* BiGaO2S in P4mm, #99: ML-r2SCAN shifted to the HSE06 gap absorption threshold for vertical transitions at α = 1 μm⁻¹ 3.4 eV
* Sr2Ni2V in C2/c, #15: ML-r²SCAN imaginary part of the dielectric function at 633 nm 17